- C24H22N4O8S2 (space group P-1): ML-r²SCAN+U predicted Eg 2.26 eV